# Neural-network predictions for real and hypothetical materials (not calculations)

Q: What does ML-GGA-PBEsol give for Ca3Pd4Si4 [Immm]?
A: The G-modulus is 40.7 GPa.

Q: What does ML-GGA-PBEsol give for the (110) surface of Ag3Hg [Pm-3m]?
A: The work function φ is 4.36 eV.

Task: estimate the ML-r²SCAN result for rhombohedral aluminum bismuth oxide (AlBiO3) [R-3c, #167].
Answer: high-frequency dielectric constant ε_∞ (r2SCAN) 6.01

Task: estimate the ML-r²SCAN result for tetragonal molybdenum silicide (Mo8Si15) [I4/mmm, #139] (remark: without LO-TO splitting).
Answer: highest phonon wavenumber at q = 0 (without LO–TO splitting) 469 cm⁻¹

Q: What does ML-r²SCAN give for orthorhombic DyBaZn2 intermetallic [Cmcm, #63]?
A: The G-modulus is 17.6 GPa.

Task: estimate the ML-r²SCAN result for the V_O[0] defect in monoclinic Sr4O3F2 [C2/m, #12] (O-rich).
Answer: formation energy E_f 6.53 eV

Task: estimate the ML-HSE result for K8B3Pb2C9F28 [C222].
Answer: ε_∞ 2.02

Q: What does ML-r²SCAN give for orthorhombic barium gadolinium oxide (BaGdO) [F222, #22]?
A: The estimated electronic band gap is 0.00 eV.